orthorhombic Sr2TaN3 [Cmce] by ML-r2SCAN shifted to the HSE06 gap → direct absorption at 589 nm 0.0 per μm
triclinic LiMn3InS5 [P1] by ML-r2SCAN → electron mass (along c) 1.59 m_e
Ni2NbSi [Pnnm] by ML-r2SCAN → magnetisation 0.043 T
monoclinic Ag2InGe [P2_1/m] by ML-r2SCAN → permittivity at 633 nm (ε2) 23.9
tetragonal YCuAuRh2 [I-4m2] by ML-r2SCAN → rms Fermi velocity 3.87 ×10⁵ m/s
monoclinic Cs4Rb4Ga5H15 [P2_1] by ML-r2SCAN shifted to the HSE06 gap → birefringence at long wavelengths 0.0193
monoclinic Hf2Zr2Rh [C2/m] by ML-r2SCAN → interband ε2 (0.5 eV) 89
trigonal InSiO3 [P-31m], H interstitial (H_i), at the defect's most favorable μ limit by ML-r2SCAN with HSE06 band edges (remark: further charges may be stable) → formation energy with Fermi level at valence band top (charge 0) 2.53 eV